Estimated by a model fitted to DFT

AlN in P63mc, Cr(i) [+2], wurtzite
functional: surrogate HSE06
rate-limiting migration barrier: 2.38 eV

GaP, mobile interstitial Hf [+1], zinc-blende
functional: ML-estimated r2SCAN
long-range migration barrier: 1.91 eV

WS2 in P63/mmc, migration of interstitial germanium, bulk 2H, charge -2
functional: ML-predicted r2SCAN
migration barrier: 1.22 eV

Y3Al5O12, Nb on interstitial sites with charge +5, garnet
functional: surrogate r2SCAN
migration barrier: 1.7 eV

MgO in Fm-3m, Pt migration by the interstitial mechanism, rock-salt, charge 0
functional: ML-predicted r2SCAN
migration energy: 0.87 eV

Ge in Fd-3m, Cu migration by the interstitial mechanism, diamond-cubic, charge 0
functional: ML-predicted HSE06
migration barrier: 0.15 eV

HfO2 in P21/c, Pd_i carrying total charge +2, monoclinic
functional: ML-estimated HSE06
long-range migration barrier: 3.7 eV

CdTe in F-43m, interstitial La diffusion, zinc-blende, charge +3
functional: surrogate r2SCAN
migration enthalpy: 1.24 eV

CaF2 in Fm-3m, silicon migration by the interstitial mechanism, fluorite-type, charge -2
functional: ML-predicted r2SCAN
migration barrier: 1 eV

SiC in P63mc, Sn_C–V_C complex in the 0 charge state, 4H
functional: ML-estimated HSE06
rate-limiting migration barrier: 6.3 eV

BN, diffusing Ca interstitials, q = +2, zinc-blende
functional: estimated HSE06
kinetic barrier to long-range diffusion: 2.1 eV

TiN, Cr(N) diffusing via V(N), rock-salt
functional: ML-r2SCAN
migration barrier: 3.68 eV

LaAlO3 in R-3c, interstitial Sn diffusion, rhombohedral, charge +2
functional: ML-estimated r2SCAN
activation energy for migration: 1.49 eV

anatase TiO2, Mo interstitial carrying total charge +4
functional: ML-predicted r2SCAN
hopping barrier for long-range diffusion: 1.47 eV

ZrSiO4, diffusing Sn interstitials in the 0 charge state, zircon-type
functional: ML-HSE06
activation energy for migration: 0.39 eV

WSe2 in P63/mmc, Zr interstitial, q = +2, bulk 2H
functional: ML-estimated r2SCAN
hopping barrier for long-range diffusion: 1.72 eV

BeO, +1 state of Cl on O moving with a neighbouring V_O, wurtzite
functional: surrogate r2SCAN
long-range migration barrier: 5.04 eV

ZnSe, Pd_int in charge state +2, zinc-blende
functional: ML-estimated r2SCAN
kinetic barrier to long-range diffusion: 0.63 eV

tetragonal ZrO2, Co interstitial, q = +3
functional: ML-estimated r2SCAN
migration enthalpy: 2.73 eV

GaN, B in interstitial configuration [-1], wurtzite
functional: ML-estimated HSE06
migration barrier: 1.84 eV

bulk 2H-MoS2, interstitially diffusing Cl in charge state +1
functional: ML-r2SCAN
kinetic barrier to long-range diffusion: 0.72 eV

BAs in F-43m, interstitial chromium diffusion, zinc-blende, charge +3
functional: surrogate r2SCAN
hopping barrier for long-range diffusion: 2.48 eV

hcp Ti, As substituting Ti and migrating via a Ti vacancy
functional: ML-estimated r2SCAN
migration energy: 1.01 eV

Cu2O in Pn-3m, S interstitial [-2], cuprite
functional: ML-estimated HSE06
migration barrier: 0.39 eV

ZnO in P63mc, Cu substituting Zn and migrating via a Zn vacancy with charge -3, wurtzite
functional: ML-predicted r2SCAN
migration barrier: 1.15 eV

AlAs, Br in interstitial configuration with charge -1, zinc-blende
functional: estimated r2SCAN
kinetic barrier to long-range diffusion: 1.13 eV

zinc-blende GaAs, P_As-V_As pair, q = -3
functional: ML-estimated r2SCAN
diffusion barrier: 2.74 eV

Rh, vacancy-assisted Nb on Rh sites (with V_Rh), fcc
functional: surrogate r2SCAN
migration barrier: 1.83 eV

α-Al2O3, 0 state of interstitially diffusing Ag
functional: estimated r2SCAN
kinetic barrier to long-range diffusion: 1.3 eV

zinc-blende InP, interstitial Pt [+1]
functional: surrogate r2SCAN
activation energy for migration: 0.6 eV

In2O3, B_int, q = -1, bixbyite
functional: ML-estimated r2SCAN
activation energy for migration: 1.93 eV

Ir in Fm-3m, vacancy-mediated Li diffusion, fcc, on Ir's site, paired with a vacancy of Ir
functional: estimated r2SCAN
diffusion barrier: 2.03 eV